In place of calculations or measurements, all entries below give a machine-learned model's estimate of what the named method would yield. Some random noise has been added.

The entry for a complex of one vacancy and one Ga and three Al on adjoining lattice sites in Si (Fd-3m) records the ML-HSE06 overall cluster binding energy (all species neutral, positive when more stable than the fully separated parts) as 4.86 eV.
Checked the ML-HSE06 binding energy (energy released when two neutral defects form a neutral pair) for the nearest-neighbour configuration of Cr at a site normally held by Ge and interstitial Ta in SiGe (F-43m) and got 2.53 eV.
Note on a vacancy decorated with one As and two B on adjacent substitutional sites in germanium: cluster binding energy (isolated neutral vacancy and dopants minus the neutral cluster) with ML-HSE06 is about 1.6 eV.
The ML-r2SCAN functional places the relaxed adhesion energy (work per area to split the interface, minimized over which surface keeps the impurity) for Pd(111) deposited over a sheet density of 4.9e14 B atoms per cm² on tungsten carbide-type MoC(10-10) (remark: not checked against measurements) at about 2.5 J/m².
In this work, the binding energy (separated minus paired, all defects neutral) for B substituting for Ge next to the As_Si substitutional defect in SiGe, ordered as zinc blende (the real alloy is random) at the ML-HSE06 level is 1.4 eV.
In the ML-r2SCAN description of Bi(0001)/Fe2P-type Pd2Si(0001) with 1.2e15 atoms/cm² of C between film and substrate (remark: not checked against measurements), the relaxed adhesion energy (work per area to split the interface, minimized over which surface keeps the impurity) is 0.4 J/m2.
Checked the ML-r2SCAN+rVV10 impurity-modified work of separation for a film of Pb(111) on Ta-ended Ta2AlC(0001) (211 MAX structure) with P at 8.2 atoms per nm² at the interface (remark: this method has passed no lab check, and failed one on pairs that react) and got about 0.98 J/m².
Q: What is the ML-r2SCAN segregation energy (negative when the best interface site is more stable than a site inside the semiconductor) for Ga occupying one Si site located at the SiGe(001)/WIr boundary (remark: an idealized interface)? A: -0.6 eV.
In ML-r2SCAN, the work of adhesion (energy per area to part the interface into relaxed surfaces, leaving the impurity where the energy is lower) associated with a film of Ni(111) on Ti-ended Ti3AlC2(0001) (312 MAX structure) with 2/3 ML of S at the interface (remark: not checked against measurements) is 2.8 J/m2.
For Ni(111) on RuO2(110) (rutile structure) with Mn impurities at 1.1e15 cm⁻² between them (remark: this method has passed no lab check, and failed one on pairs that react), the work of adhesion (energy per area to part the interface into relaxed surfaces, leaving the impurity where the energy is lower) expected from ML-r2SCAN+rVV10 is 4.5 J/m2.
